Estimates for ideal, clean interfaces

Formula & Functional & Remark & Work of separation [J/m²] \\
\hline
Cu2MgSiSe4(110) with a MgGeN2(100) overlayer & ML-r2SCAN+rVV10 & - & 0.8 \\
TmAu(111) with a hexagonal La(0001) overlayer & ML-r2SCAN+rVV10 & - & 2.2 \\
YScO3(001) with a SrSnO3(001) overlayer & ML-r2SCAN+rVV10 & - & 3.3 \\
monoclinic MoO2(100) with a LaRu2(111) overlayer & ML-r2SCAN+rVV10 & - & 2.1 \\
Ba2ZnBi2(110) with a Ti5Si3(10-11) overlayer & ML-r2SCAN+rVV10 & this method failed a lab check: work of separation & 1.6 \\
Cd(0001)/Zr-ended aluminium diboride-structured ZrB2(0001) interface & ML-r2SCAN+rVV10 & this method has passed no lab check, and failed one on pairs that react & 2.8 \\
Zr9S2(001) with a FePt(001) overlayer & ML-r2SCAN+rVV10 & - & 4.5 \\
Pt(001)/β-YF3-structured YF3(001) interface & ML-r2SCAN+rVV10 & this method failed a lab check: a work of adhesion's change between two substrates & 0.7 \\
Hf(0001)/GeO2(0001) (quartz type) interface & ML-r2SCAN+rVV10 & this method failed a lab check: a work of adhesion's change between two substrates & 1.9 \\
Hf2Si(211) with an Ag3Sn(100) overlayer & ML-r2SCAN+rVV10 & - & 2.6 \\
BaCu2O2(100) with a Rh(111) overlayer & ML-r2SCAN+rVV10 & this method failed a lab check: work of separation & 1.6 \\
TlBr(110) with a Bi2O2Se(103) overlayer & ML-r2SCAN+rVV10 & - & 0.5 \\
LaNi2(100) with a Nb3Pt(100) overlayer & ML-r2SCAN+rVV10 & - & 4 \\
R-3m BaGeF6(10-10) on P-1 HfZrO4(001) [baddeleyite (001)] & ML-r2SCAN+rVV10 & - & 0.7 \\
Pnma Mg2SiO4(100) on Pmn21 Cu2CdSiS4(110) & ML-r2SCAN+rVV10 & - & 0.6 \\
P43212 SiO2(001) on I41/a CaWO4(001) & ML-r2SCAN+rVV10 & - & 2.2 \\
RuAl(110)/MgB-ended aluminium diboride-structured MgB2(10−14) interface & ML-r2SCAN+rVV10 & this method has passed no lab check, and failed one on pairs that react & 3.1 \\
Co2FeAl(111) with a PrHg(110) overlayer & ML-r2SCAN+rVV10 & - & 3.1 \\
TlF(100) with a Ti2AlC(0001) overlayer & ML-r2SCAN+rVV10 & this method failed a lab check: work of separation & 1 \\
Fm-3m Au(111) on Fddd TiGe2(001) & ML-r2SCAN+rVV10 & - & 2.3 \\
Fm-3m TbTe(100) on Cmce Ba5Sb4(100) & ML-r2SCAN+rVV10 & this method failed a lab check: work of separation & 0.8 \\
Cu2GeSe3(010) with a SrTa2O6(100) overlayer & ML-r2SCAN+rVV10 & - & 0.9 \\
Gd2O3(110) with a K2Pt(110) overlayer & ML-r2SCAN+rVV10 & - & 1.5 \\
Cr2O3(01-12) with a SrO(100) overlayer & ML-r2SCAN+rVV10 & - & 2.4 \\
Na2O(110) with a PrPt2(110) overlayer & ML-r2SCAN+rVV10 & this method failed a lab check: work of separation & 1.9 \\
NbPd3(101) with a HfRu(111) overlayer & ML-r2SCAN+rVV10 & - & 5.3 \\
RuTe2(100) with a Ca4As2O(001) overlayer & ML-r2SCAN+rVV10 & - & 0.6 \\
tetragonal BaTiO3(100) with a Cr3Si(100) overlayer & ML-r2SCAN+rVV10 & this method failed a lab check: work of separation & 2.3 \\
Ti(0001) with a NbAs2(20-1) overlayer & ML-r2SCAN+rVV10 & - & 4 \\
TiN(100) with a NdHg(100) overlayer & ML-r2SCAN+rVV10 & - & 1.6 \\
ZrSe3(001) with a RuO2(100) overlayer & ML-r2SCAN+rVV10 & this method failed a lab check: work of separation & 0.3 \\
Ti3O(10-11) with a Ti2InN(0001) overlayer & ML-r2SCAN+rVV10 & - & 3.9 \\